KSnIO₆ (#149), temperature: 300
functional: ML-r²SCAN
mean κ_lat at room temperature with no phonon–isotope scattering (r2SCAN phonon BTE): 5 W m⁻¹ K⁻¹

Ag2Mg2SiO5 (I4/mcm), at 300 K
functional: ML-r²SCAN
lattice contribution to thermal conductivity in the isotopically pure limit: 4 W m⁻¹ K⁻¹

LiNbNiO4 (P21), at 300 K
functional: ML-r2SCAN+U
lattice contribution to thermal conductivity in the isotopically pure limit: 6 W m⁻¹ K⁻¹

Ba₄GeAs₄ (#218)
functional: ML-r2SCAN+rVV10
mean κ_lat at room temperature with no phonon–isotope scattering (r2SCAN phonon BTE): 1.4 W m⁻¹ K⁻¹

LaIn₃O₆ (#14), absolute temperature 300 K
functional: ML-r²SCAN
lattice contribution to thermal conductivity in the isotopically pure limit: 2.2 W m⁻¹ K⁻¹

CuGaSeS (I212121), at 300 K
functional: ML-r²SCAN
lattice contribution to thermal conductivity in the isotopically pure limit: 7 W m⁻¹ K⁻¹

IrSbS (#61), absolute temperature 300 K
functional: ML-r²SCAN
lattice contribution to thermal conductivity in the isotopically pure limit: 20 W m⁻¹ K⁻¹

SrMo₃O₁₀ (#14), absolute temperature 300 K
functional: ML-r²SCAN
lattice contribution to thermal conductivity in the isotopically pure limit: 1.6 W m⁻¹ K⁻¹

Mg₃Be₃Ga₆N₁₀ (#169), absolute temperature 300 K
functional: ML-r²SCAN
lattice contribution to thermal conductivity in the isotopically pure limit: 21 W m⁻¹ K⁻¹

InGaF₄ (#9), temperature: 300
functional: ML-r2SCAN+rVV10
mean κ_lat at room temperature with no phonon–isotope scattering (r2SCAN phonon BTE): 1.1 W m⁻¹ K⁻¹

Na₁₄Pt₂S₉ (#147), absolute temperature 300 K
functional: ML-r2SCAN+U
lattice contribution to thermal conductivity in the isotopically pure limit: 1.3 W m⁻¹ K⁻¹

Nd₂NiIrO₆ (#14), absolute temperature 300 K
functional: ML-r2SCAN+U
lattice contribution to thermal conductivity in the isotopically pure limit: 5 W m⁻¹ K⁻¹